A fitted model's guesses for known or invented materials (not simulated directly):

Ba2YBiN6 in Fm-3m
functional: ML-r²SCAN+rVV10
shear modulus: 62 GPa

Al0.5Ga0.5As0.125P0.875/InxGa1−xP (x = 0.1875) heterojunction, strained to AlP (110)
functional: ML-HSE06 with spin–orbit coupling
remark: this method failed a lab check
electron barrier from the first layer into the second: 0.19 eV

InGaSe3 in Cc, (010) surface
functional: an ML model of the study of adsorption in HSE06 (starting from r²SCAN's structures)
adsorption energy of H by HSE06: 0.52 eV

K3PO3S in P21/m
functional: ML-r²SCAN
mean electron effective mass: 0.48 m_e

Sc10Sb5Te2AsPb3 in P1
functional: ML-r²SCAN
formation energy: -1.03 eV/atom

CuPd4Se8(100) surface in F-43m
functional: ML-r²SCAN
work function: 5.35 eV

Pd (111) on a B-terminated aluminium diboride-type ScB2 (0001) substrate
functional: ML-r²SCAN+rVV10
remark: this method failed a lab check
work of separation: 4.81 J/m²

ZrC in Fm-3m
functional: ML-GGA-PBEsol
phonon-limited resistivity at 300 K: 16.5 μΩ cm

Zr2V5Zn2Pt3Rh in I4/mmm
functional: ML-r²SCAN
estimated band gap: 0.00 eV

LiHgPS4 in I-4
functional: ML-r²SCAN
static dielectric constant: 11.2

Pb2(CO3)Br2 in P4/mbm
functional: ML-r²SCAN
static dielectric constant: 40.4

AlAs0.375Sb0.625/GaSb on InP(110)
functional: ML-HSE06 with spin–orbit coupling
remark: this method failed a lab check
electron barrier from the first layer into the second: -0.03 eV

MgTi17Bi4O18 in I4/mmm
functional: ML-r²SCAN
phonon-limited resistivity at 300 K: 69 μΩ cm

YRh in Pm-3m, neutral rhodium vacancy, under rhodium-rich conditions
functional: ML-r²SCAN
formation energy: 1.62 eV

V2CrGe2 in P4/mbm
functional: ML-r²SCAN
estimated band gap: 0.00 eV

Ho3Cr2In3O12 in R-3
functional: ML-r²SCAN+U
formation energy: -2.82 eV/atom